Values estimated by a neural network (not calculations).

We ran ML-r2SCAN on Pd in the Al matrix (T = 850 K) and found that its grain-boundary segregation free energy ΔG_seg is -0.37 eV.
When B in the Co matrix (T = 850 K) is calculated with ML-r2SCAN, the grain-boundary segregation free energy ΔG_seg is -1.42 eV.
We ran ML-r2SCAN on Ir in the Ni matrix (T = 700 K) and found that its grain-boundary segregation free energy ΔG_seg is -0.21 eV.
We ran ML-r2SCAN on C in the Rh matrix (T = 500 K) and found that its grain-boundary segregation free energy ΔG_seg is -0.77 eV.
We ran ML-r2SCAN on S in the Co matrix (T = 900 K) and found that its grain-boundary segregation free energy ΔG_seg is -1.01 eV.
When Bi in the Mo matrix (T = 600 K) is calculated with ML-r2SCAN, the grain-boundary segregation free energy ΔG_seg is -1.64 eV.
When Ba in the Cu matrix (T = 450 K) is calculated with ML-r2SCAN, the grain-boundary segregation free energy ΔG_seg is -2.33 eV.
We ran ML-r2SCAN on Br in the Co matrix (T = 800 K) and found that its grain-boundary segregation free energy ΔG_seg is -1.19 eV.
We ran ML-r2SCAN on V in the W matrix (T = 500 K) and found that its grain-boundary segregation free energy ΔG_seg is -0.19 eV.
We ran ML-r2SCAN on Cr in the Ta matrix (T = 500 K) and found that its grain-boundary segregation free energy ΔG_seg is -0.63 eV.
We ran ML-r2SCAN on Hf in the Ag matrix (T = 500 K) and found that its grain-boundary segregation free energy ΔG_seg is -0.10 eV.
We ran ML-r2SCAN on Ga in the Co matrix (T = 400 K) and found that its grain-boundary segregation free energy ΔG_seg is -0.21 eV.